# Neural-network predictions for materials that may not exist

According to ML-r2SCAN, Gd3Nb2P2SO10F3 in P2 has a Debye temperature of the mean phonon frequency of 721 K.
At the ML-r2SCAN+U level, Ti3Fe8Co12Ge9O48 in Cc shows a Debye temperature of the mean phonon frequency of 723 K.
At the ML-r2SCAN level, MgCa4O5 in I-4 shows a Debye temperature of the mean phonon frequency of 597 K.
At the ML-r2SCAN level, LaIrGe in I41md shows a Debye temperature of the mean phonon frequency of 231 K.
According to ML-r2SCAN, Mn2CoSb in Imm2 has a Debye temperature of the mean phonon frequency of 280 K.
According to ML-r2SCAN+rVV10, BaGa2Se4 in P4/nbm has a Debye temperature of the mean phonon frequency of 274 K.
At the ML-r2SCAN+U level, MnSF2 in P21/c shows a Debye temperature of the mean phonon frequency of 452 K.
At the ML-r2SCAN+U level, Ca3(VO4)2 in P-1 shows a Debye temperature of the mean phonon frequency of 718 K.
At the ML-r2SCAN level, BaCaAl4O8 in P-31m shows a Debye temperature of the mean phonon frequency of 819 K.
At the ML-r2SCAN level, La2CdS4 in Fd-3m shows a Debye temperature of the mean phonon frequency of 312 K.
According to ML-r2SCAN, Pr2Ta2O7Br2 in C2/m has a Debye temperature of the mean phonon frequency of 581 K.
According to ML-r2SCAN, Péligot's salt (KCrO3Cl) has a Debye temperature of the mean phonon frequency of 624 K.
According to ML-r2SCAN, CaSc2S4 in Pnma has a Debye temperature of the mean phonon frequency of 418 K.
At the ML-r2SCAN level, Sr3Nb2O8 in I41/a shows a Debye temperature of the mean phonon frequency of 622 K.
At the ML-r2SCAN level, Al2ZrO5 in Pbam shows a Debye temperature of the mean phonon frequency of 851 K.
At the ML-r2SCAN+U level, TiMn2O4 in I41/amd shows a Debye temperature of the mean phonon frequency of 648 K.
According to ML-r2SCAN, Ba2Sr6Th3Ge8Bi in P-3m1 has a Debye temperature of the mean phonon frequency of 204 K.
At the ML-r2SCAN level, SrMg2V2O8 in R-3 shows a Debye temperature of the mean phonon frequency of 760 K.
At the ML-r2SCAN+U level, Ca2OF5 in P1 shows a Debye temperature of the mean phonon frequency of 517 K.
According to ML-r2SCAN, Rb2CAs in P4/mmm has a Debye temperature of the mean phonon frequency of 392 K.
At the ML-r2SCAN level, Sr3B6SbIrSe13 in P3 shows a Debye temperature of the mean phonon frequency of 478 K.
At the ML-r2SCAN+rVV10 level, SnScAuS3 in P1 shows a Debye temperature of the mean phonon frequency of 345 K.
According to ML-r2SCAN+U, RbBaCe2(CO3)4F in P63/mmc has a Debye temperature of the mean phonon frequency of 962 K.
According to ML-r2SCAN, YBiRh2O6 in Pnma has a Debye temperature of the mean phonon frequency of 647 K.